Values estimated by a neural network:

ML-r²SCAN+rVV10 run on amorphous Ge26In14Te43Se17 (remark: a learned potential made the glass) finished: elastic modulus = 26 GPa
ML-r²SCAN, from the Fermi surface run on ScPd₃ (space group Pm3̄m, No. 221) finished: average plasma frequency = 4.7 eV
an ML model of the study of adsorption in HSE06+D4 (starting from r²SCAN's structures) run on V₂Pd₂C (space group P1, No. 1), (1 0 0) facet finished: H adsorption energy (HSE06+D4) = -0.9 eV
ML-r²SCAN+rVV10 run on CsK₂Ag₃P₂ (space group R3̄m, No. 166) finished: modulus of elasticity in shear = 15 GPa